# Machine-learning estimates for known or invented materials (not first-principles results)

[ML-HSE06] H5Mg2Rh (space group P4/nmm): predicted band gap = 0.55 eV
[ML-HSE06] AsCuSiTi (space group P4/nmm): predicted band gap = 0.00 eV